Machine-learning estimates, not calculations

{"compound": "Pt3Si(11-1) (C2/m)/MgPSe3(0001) (R-3)", "method": "ML-r2SCAN+rVV10", "remark": "this method failed a lab check: work of separation", "interface separation energy [J/m²]": 0.7}
{"compound": "TiSi2(021) (Cmcm)/CuInTe2(110) (I-42d)", "method": "ML-r2SCAN+rVV10", "remark": "this method failed a lab check: work of separation", "interface separation energy [J/m²]": 0.9}
{"compound": "R-3m NaTlO2(10-14) on Pnnm CaBr2(010)", "method": "ML-r2SCAN+rVV10", "interface separation energy [J/m²]": 0.4}
{"compound": "YPO4(110) (I41/amd)/Fe2O3(0001) (R-3c)", "method": "ML-r2SCAN+rVV10", "interface separation energy [J/m²]": 0.8}